stack of two GaSiTe monolayers by ML-r2SCAN+rVV10 (remark: this method failed a lab check) -> work of separation 0.255 J m⁻²
ZnAl2S4(100) [Fd-3m] on top of LuN(100) [Fm-3m] by ML-r2SCAN+rVV10 with HSE06 band edges -> valence band lineup (ZnAl2S4 measured from LuN) -1.97 eV